Estimates, from a fitted model

Table. ML-estimated bandgap [electronvolts].
Al0.0012In0.5Ga0.38B0.1188P | 1.8
Pr₆Br₀.₈N₃Cl₀.₂O₄ | 2.6
Li₃YSb₂ | 0.57
Sr2SmInSe5 (Cmc21) | 2.3
Mn0.92Sn0.08Se | 2.4
Ba₁.₀₁AgSb₀.₉₅Cl₀.₀₅ | 0.79
Zn₂.₇₃Al₀.₁₈Sb₀.₄N₁.₆ | 1.2
CsTa3Zn2O10 | 4.0